According to ML-r²SCAN, the (001) surface plane of CrAu$_{8}$Ga intermetallic (Amm2) has a workfunction of 4.87 eV.
At the ML-r²SCAN level, the (201) surface plane of Y$_{5}$Zn$_{2}$ intermetallic (C2/c) shows a workfunction of 3.16 eV.